Output of a DFT surrogate for known or invented materials.

When a Na self-interstitial in cubic Na₂PdH₆ (Fm3̄m) is calculated with ML-r²SCAN with HSE06 band edges (remark: further charges may be stable), the trap level Et − Ev (+/0) is 3.88 eV.